Predictions of a model fitted to DFT for known or invented materials (not first-principles results).

Se on Te's site in CdZn4Se4Te [Imm2] (in the growth that favours it most) was studied in ML-r²SCAN with HSE06 band edges (remark: further charges may be stable), where its formation energy with Fermi level in mid gap equals -0.1 eV.